Estimated by a model fitted to DFT

When Ni3P (100) on a BeO2H2 (001) substrate is calculated with surrogate r2SCAN+rVV10 (remark: this method failed a lab check: work of separation), the work of interfacial separation is 0.79 J/m².
When Co2B (211) on a Ti3Al (10-10) substrate is calculated with surrogate r2SCAN+rVV10, the work of interfacial separation is 4.76 J/m².
When Fd-3m ZrMo2(110) on Pa-3 ZnSe2(110) is calculated with surrogate r2SCAN+rVV10 (remark: this method failed a lab check: work of separation), the work of interfacial separation is 3.65 J/m².
We ran surrogate r2SCAN+rVV10 on MoC (11-20) on a ZrSe3 (001) substrate (remark: this method failed a lab check: work of separation) and found that its work of interfacial separation is 1.4 J/m².
When HgIn (01-12) on a Te2SO7 (110) substrate is calculated with surrogate r2SCAN+rVV10 (remark: this method failed a lab check: work of separation), the work of interfacial separation is 0.54 J/m².
We ran surrogate r2SCAN+rVV10 on V2B3 (010) on a cubic TaN (100) substrate and found that its work of interfacial separation is 6.03 J/m².
We ran surrogate r2SCAN+rVV10 on a film of Pb (111) on Na2O (111) (antifluorite structure) (remark: this method failed a lab check: a work of adhesion's change between two substrates) and found that its work of separation (WoS) is 0.43 J/m².
We ran surrogate r2SCAN+rVV10 on PdCoO2 (0001) on a hexagonal MoS2 (0001) substrate (remark: this method failed a lab check: work of separation) and found that its work of interfacial separation is 2.44 J/m².
When B6As (0001) on a V2O5 (001) substrate is calculated with surrogate r2SCAN+rVV10, the work of interfacial separation is 1.92 J/m².
We ran surrogate r2SCAN+rVV10 on P63/mmc Pt2B(0001) on I-42d SiO2(001) (remark: this method failed a lab check: work of separation) and found that its work of interfacial separation is 1.45 J/m².
We ran surrogate r2SCAN+rVV10 on C2/m Hf2Te(100) on Cmcm Pd3Te2(021) and found that its work of interfacial separation is 1.98 J/m².
We ran surrogate r2SCAN+rVV10 on Sr2NBr (10-14) on a LaLuO3 (100) substrate and found that its work of interfacial separation is 0.85 J/m².
We ran surrogate r2SCAN+rVV10 on TbAs (100) on a ZnIn2Te4 (100) substrate (remark: this method failed a lab check: work of separation) and found that its work of interfacial separation is 0.32 J/m².
We ran surrogate r2SCAN+rVV10 on V3S (101) on a SrSn (010) substrate and found that its work of interfacial separation is 1.27 J/m².
When CdZnTe2 (100) [zincblende (110)] on an InNbO4 (110) substrate is calculated with surrogate r2SCAN+rVV10, the work of interfacial separation is 0.63 J/m².
When Zr2InN (10-10) on an Er2O2Se (0001) substrate is calculated with surrogate r2SCAN+rVV10 (remark: this method failed a lab check: work of separation), the work of interfacial separation is 1.14 J/m².